{"formula": "amorphous Ge8Se67Te25", "xc": "ML-r2SCAN+rVV10", "remark": "a learned potential made the glass", "formation energy per atom [eV atom⁻¹]": 0.04}
{"formula": "monoclinic lanthanum copper cobalt oxide (La16Cu7CoO32)", "sg": "P2/m", "xc": "ML-r2SCAN+U", "B0 [GPa]": 134}
{"formula": "Li2S(110) [Fm-3m]/PbS(100) [Fm-3m] heterojunction", "xc": "ML-r2SCAN+rVV10 with HSE06 band edges", "hole barrier from the film into the substrate [eV]": -1.56}
{"formula": "amorphous As28Ge42Se30", "xc": "ML-r2SCAN", "remark": "a learned potential made the glass", "low-frequency dielectric constant": 19.1}
{"formula": "Pd9Te8", "sg": "Fm-3m", "xc": "ML-r2SCAN", "plasma frequency [eV]": 3.12}
{"formula": "Sn(101)/ML MoTe2 junction", "xc": "ML-r2SCAN+rVV10 with HSE06 band edges", "remark": "this method failed a lab check", "n-type Schottky barrier height [eV]": 0.57}
{"formula": "amorphous Si45Sn31Zn24 oxide", "xc": "ML-r2SCAN", "remark": "a learned potential made the glass", "low-frequency dielectric constant": 8.6}
{"formula": "BaWO4(001) [I4_1/a] grown on Mo3Te4(10-11) [R-3]", "xc": "ML-r2SCAN+rVV10", "remark": "this method failed a lab check", "work of interfacial separation [J/m2]": 0.40}
{"formula": "P63/mcm Sc5Si3(0001) on F-43m CdS(110)", "xc": "ML-r2SCAN+rVV10 with HSE06 band edges", "remark": "this method failed a lab check", "n-type Schottky barrier height [eV]": 0.01}
{"formula": "amorphous Si0.5Ge0.38Ba0.12O0.752N0.752", "xc": "ML-r2SCAN", "remark": "a learned potential made the glass", "low-frequency dielectric constant": 9.1}
{"formula": "amorphous 47.1Bi2O3–52.9TiO2 (mol%)", "xc": "ML-r2SCAN+rVV10", "remark": "a learned potential made the glass", "formation energy per atom [eV atom⁻¹]": -2.14}
{"formula": "Na9Mg9V7Ni7O32", "sg": "P-1", "xc": "ML-r2SCAN+U and HSE06", "electronic dielectric constant": 4.09}